# Neural-network predictions for possibly hypothetical materials

1. Y₅Pd₂Sb (space group I4/mcm, no. 140): ML-r2SCAN lowest volume plasmon energy Ep 12.9 eV
2. Zr3Pd4Y4 (space group I422): ML-r2SCAN ε″(633 nm) 16.8